# Machine-learning estimates

CuPO4 in #12, vacancy on the P sublattice (V(P)) by ML-HSE06 hybrid DFT (remark: further charges may be stable) => (+/0) donor level above the valence band 0.84 eV
amorphous As96Al4 oxide by an ML model of a learned potential => density 3.49 g/cm3
PaCsOTe2 in #11 by ML-r²SCAN+rVV10 => m_h* 1.79 m_0
La5As4Te in #11 by ML-r²SCAN+rVV10 => estimated band-gap energy 0.00 eV
ZnRb2P2O7 in #136, 300 K by ML-r2SCAN meta-GGA => lattice thermal conductivity κ_pure of isotopically pure material 1.36 W/(m K)
C28H32N6 in #2 by ML-r²SCAN+rVV10 => conduction-band effective mass 5.5 m_0
Fm-3m Ir2P(100) on Pnma InSbS3(001) by ML-r²SCAN+rVV10 with HSE06 band edges (remark: this method failed a lab check) => n-SBH 0.62 eV
TiNaCsO3(010) in #15, from the bulk band edges by ML-r2SCAN meta-GGA => ionization potential (IP) 3.60 eV
SiAsSb(100) in #12 by ML-r²SCAN+rVV10 => ionization potential (IP) 4.85 eV
R-3m CaCN2(01-12) on an I4/mmm Sr4Sb2O(001) substrate by ML-r²SCAN+rVV10 with HSE06 band edges => valence band offset of CaCN2 with respect to Sr4Sb2O -2.56 eV
junction between AlxGa1−xAs (x = 0.625) and HgxZn1−xSe (x = 0.125), pseudomorphic on GaAs0.875P0.125(110) by ML-HSE06 + SOC (remark: this method failed a lab check) => valence band offset of Al0.625Ga0.375As with respect to Hg0.125Zn0.875Se 0.46 eV
strontium metaborate (SrB2O4) in #41, vacancy on the O sublattice (V(O)), Δμ at the growth limit of lowest defect ΔH_f by ML-r²SCAN with HSE06 band edges (remark: further charges may be stable) => formation energy with the Fermi level at midgap 1.73 eV
CuCo3 in #148, Co interstitial migration, path: the easiest by ML-r²SCAN on a learned potential's paths => migration barrier E_m 0.34 eV
Mg3Te2Se in Cc, (010) surface, from the bulk band edges by ML-r²SCAN+rVV10 => ionization potential (IP) 6.22 eV
IrMnZr2Se6 in #166, Ir/Mn site exchange, charge: 0 by ML-r2SCAN meta-GGA => close anti-site pair energy 0.85 eV
SrMg5N4 in #37 by ML-r²SCAN+rVV10 => G-modulus 61 GPa
Ca3InSn3 in P4bm by ML-r²SCAN+rVV10 => bulk modulus B_0 42.0 GPa
In8Mg2As8SO(110) in #9, from the bulk band edges by ML-HSE06 hybrid DFT => ionization potential (IP) 5.33 eV
melt-quenched amorphous Al2O3-Y2O3 (molar ratio 92:8) by ML-r2SCAN meta-GGA (remark: a learned potential made the glass) => DC dielectric constant 9.3
junction between AlxGa1−xN (x = 0.1875) and In0.25Al0.125Ga0.625N, pseudomorphic on Al0.375Ga0.625N(0001) by ML-HSE06 + SOC (remark: this method failed a lab check) => conduction band offset of In0.25Al0.125Ga0.625N with respect to Al0.1875Ga0.8125N -0.76 eV
Zr2ON in #166 by ML-r2SCAN meta-GGA => ρ(300 K) 34.3 μΩ-cm
Zr19Sn3Sb7 in Cmcm, (100) surface by ML-GGA-PBEsol => surface formation energy 1.55 J m⁻²
Pm-3n Mo3Ge(100) contact on F-43m CdS(110), lattice match 3 by ML-r²SCAN+rVV10 with HSE06 band edges (remark: this method failed a lab check) => n-SBH 0.09 eV
junction between Si and GaAs1−xPx (x = 0.0625), pseudomorphic on Ge(001) by ML-HSE06 + SOC (remark: this method failed a lab check) => conduction band offset of GaAs0.9375P0.0625 with respect to Si 0.72 eV